At the ML-r²SCAN level, Cu5InO4 (space group I222, #23) shows a bulk modulus B_0 of 87 GPa.
At the ML-r²SCAN+U level, NaGaO2 (space group R-3m) shows a bulk modulus B_0 of 136 GPa.
According to ML-r²SCAN, Ti9Sb2H6AuSe10 (space group Fddd, #70) has a bulk modulus B_0 of 59 GPa.
At the ML-r²SCAN level, Mg2Co3P (space group P63/mmc, #194) shows a bulk modulus B_0 of 130 GPa.